Estimates, from a fitted model

For each compound: ML-estimated Debye temperature Θ_D [K]; ML-estimated average atomic volume [Å³ per atom]
HoOs₂Pb₂: 191, 21.3
Ca₂InTiO₆: 553, 11.93
Sr5Si2P6: 320, 25.8
Ti2Rh: 362, 15.39
Y(AlRh)₂: 294, 17.51
NbFe1.23Te2.82Se0.18: 193, 23.7
CuGaP₂: 356, 17.63
Sr11Ti2Fe3Sn3O24: 445, 13.61
LaFe₄N: 332, 14.09
SrSbPt: 210, 26.2
Mo4In20S: 193, 23.8
Sn₂Au₆S₁₃: 179, 22.3
Rh2O: 338, 12.09
Nb₃Zr₂: 203, 20.0
Ti₁.₉₄Ru₀.₀₆TlC: 431, 15.09
SrGdAu₄: 166, 22.1
La₂.₁Pr₀.₉Fe: 140, 29.8
Fe₁.₇₃Co₈.₂₇: 439, 11.29
Sr₃Bi₁.₈₉Sn₁.₁₁Se₈: 197, 28.5
TeRh₂: 257, 16.92
Ba₃CrCoO₆: 311, 15.64
Hf₀.₈₅Zr₀.₁₅As₁.₅₈Se₀.₃₉: 320, 19.22
Ti2TeC: 474, 15.09
Ir₀.₈₄Au₀.₁₆: 332, 14.54
Ta0.61W0.39Se2: 204, 21.2
Ta₀.₉₄V₀.₀₆Fe₁.₂₃Te₃: 180, 24.0
In₂MoS₆: 220, 22.8
TiGa0.6Si1.4: 595, 14.87
O₆Yb: 243, 14.47
Mn₃Ge₂Te₆: 156, 27.6
Sn₀.₆₇In₀.₃₃Te: 187, 31.4
Y₀.₆₄Er₀.₃₆Fe₂: 321, 16.45